melt-quenched amorphous Hf$_{0.84}$La$_{0.11}$Si$_{0.05}$O$_{1.945}$
functional: ML-r2SCAN+rVV10
remark: a learned potential made the glass
density ρ: 8.75 g/cm^3

melt-quenched amorphous Si–C–N–H (13 at.% Si, 37 at.% C, 32 at.% N and 18 at.% H, 2.474 g/cc)
functional: ML-r2SCAN+rVV10
remark: a learned potential made the glass
formation energy: -0.31 eV/atom

Co$_3$MnO$_8$ (R-3m, No. 166)
functional: ML-r2SCAN+U
ε$_∞$: 8.3

BaAl$_4$O$_7$ (Pmn2$_1$, No. 31), point defect In$_{\mathrm{Al}}$
functional: ML-HSE
remark: further charges may be stable
trap level E$_t$ − E$_v$ (+/0): 0.95 eV

RaZrF$_6$ (Fm-3m, No. 225)
functional: ML-r²SCAN
remark: without LO-TO splitting
top zone-centre optical mode: 599 1/cm

BaBiBO$_4$ (P2$_1$/m, No. 11), point defect Ni$_{\mathrm{B}}$
functional: ML-r2SCAN with HSE06 band edges
remark: further charges may be stable
trap level E$_t$ − E$_v$ (+/0): 0.89 eV

Nb(110) on Y2SiO5(−111) (X2 oxyorthosilicate structure)
functional: ML-r2SCAN+rVV10
remark: this method failed a lab check
work of separation (WoS): 1.51 J m⁻²

GaP/In$_{0.6875}$Al$_{0.3125}$As$_{0.5}$Sb$_{0.5}$ interface, pseudomorphic on GaP(001)
functional: ML-HSE06 + SOC
remark: this method failed a lab check
VBO (GaP relative to In$_{0.6875}$Al$_{0.3125}$As$_{0.5}$Sb$_{0.5}$): -1.39 eV